BaCd3S4 in P2/c, Ba vacancy (V(Ba)), in the growth that favours it most / ML-r²SCAN with HSE06 band edges (remark: further charges may be stable) / formation energy for EF in the middle of the band gap 0.87 eV
Cd4SeS3 in Pmn2_1, Li in an interstitial position (Li(i)) / an ML model of the study of a defect (r²SCAN, against HSE06's band edges) (remark: further charges may be stable) / defect formation enthalpy at mid-gap EF under the growth conditions most favourable to the defect -0.27 eV
In12SnO20 in I23, N in an interstitial position (N(i)) / an ML model of the study of a defect (r²SCAN, against HSE06's band edges) (remark: further charges may be stable) / defect formation enthalpy at mid-gap EF under the growth conditions most favourable to the defect 3.74 eV
Al4N5H3 in P3, O at the H position (O(H)), in the growth that favours it most / ML-r²SCAN with HSE06 band edges (remark: further charges may be stable) / formation energy for EF in the middle of the band gap 2.74 eV
Sb2S3 in P-1, Hf on S's site, in the growth that favours it most / ML-r²SCAN+rVV10 with HSE06 band edges (remark: further charges may be stable) / formation energy for EF in the middle of the band gap 3.48 eV
PoZn2(PO4)2 in P2_1/c, O vacancy (V(O)), in the growth that favours it most / ML-r²SCAN with HSE06 band edges (remark: further charges may be stable) / formation energy for EF in the middle of the band gap 1.94 eV
Zn5SeS4 in I-4m2, vanadium at the Zn position, in the growth that favours it most / ML-r²SCAN with HSE06 band edges (remark: further charges may be stable) / formation energy for EF in the middle of the band gap 1.10 eV
GaAl3As4 in P-43m, H in an interstitial position (H(i)), in the growth that favours it most / ML-r²SCAN with HSE06 band edges (remark: further charges may be stable) / formation energy for EF in the middle of the band gap 2.05 eV
Y2ScGaO6 in Immm, Y vacancy (V(Y)), in the growth that favours it most / ML-r²SCAN with HSE06 band edges (remark: further charges may be stable) / formation energy for EF in the middle of the band gap 1.42 eV
Ba2SrO3 in Immm, C at the O position (C(O)), in the growth that favours it most / ML-r²SCAN with HSE06 band edges (remark: further charges may be stable) / formation energy for EF in the middle of the band gap 2.67 eV
CaLaON in Pmma, La vacancy, in the growth that favours it most / ML-r²SCAN with HSE06 band edges (remark: further charges may be stable) / formation energy for EF in the middle of the band gap 3.88 eV
Cs4PoO4 in P-1, Ba at the Cs position (Ba(Cs)), in the growth that favours it most / ML-r²SCAN with HSE06 band edges (remark: further charges may be stable) / formation energy for EF in the middle of the band gap 0.33 eV
Ag4HgSi2S7 in Cc, S vacancy (V(S)), in the growth that favours it most / ML-r²SCAN with HSE06 band edges (remark: further charges may be stable) / formation energy for EF in the middle of the band gap 1.11 eV
LiScTe2 in P1, Se at the Te position (Se(Te)) / an ML model of the study of a defect (r²SCAN+rVV10, against HSE06's band edges) (remark: further charges may be stable) / defect formation enthalpy at mid-gap EF under the growth conditions most favourable to the defect 0.15 eV
Ca4MgSi2N6 in Fddd, C at the N position (C(N)), in the growth that favours it most / ML-r²SCAN with HSE06 band edges (remark: further charges may be stable) / formation energy for EF in the middle of the band gap 0.89 eV
Ga2SiSe in I-42d, N at the Se position (N(Se)), in the growth that favours it most / ML-r²SCAN with HSE06 band edges (remark: further charges may be stable) / formation energy for EF in the middle of the band gap 2.19 eV
SrCO3 in Pnma, Sr self-interstitial (Sr(i)), in the growth that favours it most / ML-r²SCAN with HSE06 band edges (remark: further charges may be stable) / formation energy for EF in the middle of the band gap 3.80 eV
TiO2 in Pca21, Nb on Ti's site / an ML model of the study of a defect (r²SCAN, against HSE06's band edges, with one trapped carrier's self-interaction removed) (remark: further charges may be stable) / defect formation enthalpy at mid-gap EF under the growth conditions most favourable to the defect -0.29 eV
Mg2Sn2AsP3 in C2, Br in an interstitial position (Br(i)) / an ML model of the study of a defect (r²SCAN, against HSE06's band edges) (remark: further charges may be stable) / defect formation enthalpy at mid-gap EF under the growth conditions most favourable to the defect 3.32 eV
Ca2CuZn2P3 in P6_3/mmc, O at the P position (O(P)), in the growth that favours it most / ML-r²SCAN with HSE06 band edges (remark: further charges may be stable) / formation energy for EF in the middle of the band gap 2.38 eV
Ag3InTiTe4 in P-43m, Mn at the Te position (Mn(Te)), in the growth that favours it most / ML-r²SCAN+rVV10 with HSE06 band edges (remark: further charges may be stable) / formation energy for EF in the middle of the band gap 2.47 eV
MnZr3S8 in R-3m, S vacancy (V(S)), in the growth that favours it most / ML-r²SCAN+rVV10 with HSE06 band edges (remark: further charges may be stable) / formation energy for EF in the middle of the band gap 1.18 eV
PbTiI6 in P-1, interstitial Mg / an ML model of the study of a defect (r²SCAN+rVV10, against HSE06's band edges) (remark: further charges may be stable) / defect formation enthalpy at mid-gap EF under the growth conditions most favourable to the defect 0.10 eV
ZnBeSe2 in Pna2_1, Sb at the Se position (Sb(Se)) / an ML model of the study of a defect (r²SCAN+rVV10, against HSE06's band edges, with one trapped carrier's self-interaction removed) (remark: further charges may be stable) / defect formation enthalpy at mid-gap EF under the growth conditions most favourable to the defect 1.08 eV